Estimates from a network trained on simulations for materials that may not exist (not simulated directly)

Formula & Space group & Case & Method & r2SCAN-BTE orientationally averaged lattice thermal conductivity at room temperature in the isotopically pure limit [W/m-K] \\
\hline
lead niobium fluoride PbNbF$_7$ & P2$_1$/m & temperature: 300 & ML-r2SCAN & 0.71 \\